Learned estimates of DFT results (not first-principles results).

crystal, space group, system, functional, remark, result
ζ-Fe2N-structured V2C (111) covered by Cu (001), -, -, ML-r2SCAN+rVV10, this method failed a lab check, work of separation 3.27 J/m²
La2FPd3Ga4, Imm2, -, ML-r²SCAN, -, formation energy -1.16 eV per atom
a-SiO2/a-HfO2 interface with Dy–Mo oxide interlayer (cation ratio 75:25), -, -, ML-r²SCAN, a learned potential made the glass; this method failed a lab check; the HfO2 is largely crystalline, threshold shift -0.290 V
F-43m AlSb(110) on P21/c Ge2O3(10-1), -, -, ML-r2SCAN+rVV10, this method failed a lab check, work of separation 0.82 J/m²
single-layer PtTe2/Cd (10-10) interface, -, -, ML-r2SCAN+rVV10 with HSE06 band edges, this method failed a lab check, electron barrier 0.66 eV
amorphous Al51Ti37Si12 oxide, -, -, an ML model of a learned potential, -, density 3.36 g/cm³
55.1SiO2-23.2Al2O3-21.7Ta2O5 glass (mol%), -, -, an ML model of a learned potential, -, density 3.92 g/cm³
AgY3F10, "P2_1, #4", Y_i center, ML-r2SCAN with HSE06 band edges, further charges may be stable, transition level above valence band (+1/0) 4.12 eV
Hf2PdP, P21/m, -, ML-r²SCAN, -, plasma frequency 3.36 eV
W24N47Br, "P1, #1", Br_N center, ML-r2SCAN with HSE06 band edges, further charges may be stable, transition level above valence band (+1/0) 1.12 eV
CdMg2Se3, Cc, Dy on Cd's site, "an ML model of the study of a defect (r2SCAN+rVV10, against HSE06's band edges, with one trapped carrier's self-interaction removed)", further charges may be stable, "defect's formation energy in mid-gap, under the growth that favours it 0.73 eV"
amorphous Hf58Ta42 oxide, -, -, ML-r2SCAN+rVV10, a learned potential made the glass, density 8.76 g/cm³
La2Sb2O7Cl2(110) surface, "C2/m, #12", from the bulk band edges, ML-HSE, -, ionization potential 8.20 eV
CaBrF3, "P-6m2, #187", -, ML-PBE0, without LO-TO splitting, highest zone-center phonon frequency 471 cm⁻¹
wöhlerite (Na2Ca4ZrNbSi4O17F), -, (001) slab, ML-r²SCAN, -, ionization potential 6.08 eV
CdSiSe2S, "C222_1, #20", "V_S[0] center, S-rich regime", ML-r²SCAN, -, formation energy 2.63 eV